Estimated by a model fitted to DFT

Compound & Space group & Case & Theory & Migration barrier [eV] \\
\hline
CdTe & - & interstitial P diffusion, q=+3 & ML-HSE & 1.06 \\
4H-CSi & P63mc & C-vacancy-assisted migration of C-site Re, q=-1 & ML-predicted r²SCAN & 4.25 \\
YF3 & Pnma & N migration by the vacancy mechanism, orthorhombic, on F's site, paired with a vacancy of F, charge -1 & estimated r²SCAN & 0.88 \\
bixbyite O3Sc2 & Ia-3 & interstitial Pt diffusion, q=+1 & ML-estimated r²SCAN & 1.52 \\
AlN & - & interstitial Hf diffusion, q=+1 & estimated r²SCAN & 1.65 \\
rutile O2Ti & P42/mnm & interstitial As diffusion, q=+3 & ML-predicted HSE & 1.21 \\
GaN & - & N-vacancy-assisted migration of N-site Br, q=-1 & surrogate r²SCAN & 4.29 \\
hcp Co & P63/mmc & Co-vacancy-assisted migration of Co-site N & estimated r²SCAN & 0.9 \\
CaF2 & Fm-3m & vanadium migration by the interstitial mechanism, fluorite-type, charge +1 & ML-estimated r²SCAN & 1.48 \\
Ge & - & interstitial Ta diffusion, q=+1 & ML-estimated HSE & 1.57 \\
zircon-type O4SiZr & I41/amd & interstitial Sb diffusion, q=+5 & estimated HSE & 2.24 \\
Au & Fm-3m & Zn migration by the vacancy mechanism, fcc, on Au's site, paired with a vacancy of Au & estimated r²SCAN & 0.5 \\